{"formula": "W₃Si/Al₂O₃ interface", "xc": "ML-DFT-r2SCAN", "remark": "a learned potential made the glass; this method failed a lab check", "effective workfunction Φ_eff [eV]": 4.15}
{"formula": "ScY/ZrO₂ interface", "xc": "ML-DFT-r2SCAN", "remark": "a learned potential made the glass; this method failed a lab check", "effective workfunction Φ_eff [eV]": 3.58}
{"formula": "crystalline Zr₃Ta/HfSiO₄ interface, with 4.5 interfacial O atoms per nm²", "xc": "ML-DFT-r2SCAN", "remark": "a learned potential made the glass; this method failed a lab check", "effective workfunction Φ_eff [eV]": 3.98}
{"formula": "crystalline Cr3Ni on amorphous HfO2 with 7 O/nm² between them", "xc": "ML-DFT-r2SCAN", "remark": "a learned potential made the glass; this method failed a lab check", "effective workfunction Φ_eff [eV]": 4.76}
{"formula": "Mo₃Al/HfO₂ interface", "xc": "ML-DFT-r2SCAN", "remark": "a learned potential made the glass; this method failed a lab check", "effective workfunction Φ_eff [eV]": 3.76}
{"formula": "KTa/SiO₂ interface", "xc": "ML-DFT-r2SCAN", "remark": "a learned potential made the glass; this method failed a lab check", "effective workfunction Φ_eff [eV]": 2.89}
{"formula": "CaIr/ZrO₂ interface", "xc": "ML-DFT-r2SCAN", "remark": "a learned potential made the glass; this method failed a lab check", "effective workfunction Φ_eff [eV]": 3.59}
{"formula": "Ni₃Zr/ZrO₂ interface", "xc": "ML-DFT-r2SCAN", "remark": "a learned potential made the glass; this method failed a lab check", "effective workfunction Φ_eff [eV]": 4.00}
{"formula": "CoSc/HfO₂ interface", "xc": "ML-DFT-r2SCAN", "remark": "a learned potential made the glass; this method failed a lab check", "effective workfunction Φ_eff [eV]": 3.42}
{"formula": "Al₃Hf/HfO₂ interface", "xc": "ML-DFT-r2SCAN", "remark": "a learned potential made the glass; this method failed a lab check", "effective workfunction Φ_eff [eV]": 3.50}
{"formula": "Rh₃Al/Al₂O₃ interface, with 4.5 interfacial O atoms per nm²", "xc": "ML-DFT-r2SCAN", "remark": "a learned potential made the glass; this method failed a lab check", "effective workfunction Φ_eff [eV]": 5.31}
{"formula": "Pt₃Ni/HfO₂ interface, with 7 interfacial O atoms per nm²", "xc": "ML-DFT-r2SCAN", "remark": "a learned potential made the glass; this method failed a lab check", "effective workfunction Φ_eff [eV]": 6.12}
{"formula": "AlRe/HfO₂ interface", "xc": "ML-DFT-r2SCAN", "remark": "a learned potential made the glass; this method failed a lab check", "effective workfunction Φ_eff [eV]": 3.65}
{"formula": "crystalline Ti₃MoN₄/ZrO₂ interface, with 4.5 interfacial O atoms per nm²", "xc": "ML-DFT-r2SCAN", "remark": "a learned potential made the glass; this method failed a lab check", "effective workfunction Φ_eff [eV]": 4.80}
{"formula": "La3Ir on amorphous Al2O3 with 7 O/nm² between them", "xc": "ML-DFT-r2SCAN", "remark": "a learned potential made the glass; this method failed a lab check", "effective workfunction Φ_eff [eV]": 3.18}
{"formula": "Si₃Mg/Al₂O₃ interface", "xc": "ML-DFT-r2SCAN", "remark": "a learned potential made the glass; this method failed a lab check", "effective workfunction Φ_eff [eV]": 3.56}
{"formula": "crystalline Mo₃PbN₄/ZrO₂ interface, with 4.5 interfacial O atoms per nm²", "xc": "ML-DFT-r2SCAN", "remark": "a learned potential made the glass; this method failed a lab check", "effective workfunction Φ_eff [eV]": 4.80}
{"formula": "largely disordered RuZr/Al₂O₃ interface, with 7 interfacial O atoms per nm²", "xc": "ML-DFT-r2SCAN", "remark": "a learned potential made the glass; this method failed a lab check", "effective workfunction Φ_eff [eV]": 3.96}
{"formula": "crystalline MoAl/ZrO₂ interface, with 4.5 interfacial O atoms per nm²", "xc": "ML-DFT-r2SCAN", "remark": "a learned potential made the glass; this method failed a lab check", "effective workfunction Φ_eff [eV]": 3.95}
{"formula": "AlNi/Al₂O₃ interface", "xc": "ML-DFT-r2SCAN", "remark": "a learned potential made the glass; this method failed a lab check", "effective workfunction Φ_eff [eV]": 3.90}
{"formula": "crystalline HfMoC2 on amorphous HfO2", "xc": "ML-DFT-r2SCAN", "remark": "a learned potential made the glass; this method failed a lab check", "effective workfunction Φ_eff [eV]": 4.15}
{"formula": "Cu3Au on amorphous Al2O3", "xc": "ML-DFT-r2SCAN", "remark": "a learned potential made the glass; this method failed a lab check", "effective workfunction Φ_eff [eV]": 4.38}
{"formula": "Ni₃Mo/Al₂O₃ interface, with 2 interfacial O atoms per nm²", "xc": "ML-DFT-r2SCAN", "remark": "a learned potential made the glass; this method failed a lab check", "effective workfunction Φ_eff [eV]": 4.71}
{"formula": "largely disordered Ca3Mo on amorphous HfO2", "xc": "ML-DFT-r2SCAN", "remark": "a learned potential made the glass; this method failed a lab check", "effective workfunction Φ_eff [eV]": 3.31}
{"formula": "Be₃Pt/HfO₂ interface, with 2 interfacial O atoms per nm²", "xc": "ML-DFT-r2SCAN", "remark": "a learned potential made the glass; this method failed a lab check", "effective workfunction Φ_eff [eV]": 3.73}
{"formula": "W3Ta on amorphous SiO2", "xc": "ML-DFT-r2SCAN", "remark": "a learned potential made the glass; this method failed a lab check", "effective workfunction Φ_eff [eV]": 4.11}
{"formula": "AlRe/SiO₂ interface", "xc": "ML-DFT-r2SCAN", "remark": "a learned potential made the glass; this method failed a lab check", "effective workfunction Φ_eff [eV]": 3.92}
{"formula": "crystalline PtPdN₂/HfO₂ interface, with 7 interfacial O atoms per nm²", "xc": "ML-DFT-r2SCAN", "remark": "a learned potential made the glass; this method failed a lab check", "effective workfunction Φ_eff [eV]": 5.58}
{"formula": "IrRh/ZrO₂ interface", "xc": "ML-DFT-r2SCAN", "remark": "a learned potential made the glass; this method failed a lab check", "effective workfunction Φ_eff [eV]": 4.81}
{"formula": "Lu3Ti on amorphous Al2O3 with 4.5 O/nm² between them", "xc": "ML-DFT-r2SCAN", "remark": "a learned potential made the glass; this method failed a lab check", "effective workfunction Φ_eff [eV]": 3.26}
{"formula": "crystalline Hf₃WC₄/ZrO₂ interface, with 4.5 interfacial O atoms per nm²", "xc": "ML-DFT-r2SCAN", "remark": "a learned potential made the glass; this method failed a lab check", "effective workfunction Φ_eff [eV]": 3.61}
{"formula": "TaSb/HfO₂ interface", "xc": "ML-DFT-r2SCAN", "remark": "a learned potential made the glass; this method failed a lab check", "effective workfunction Φ_eff [eV]": 4.50}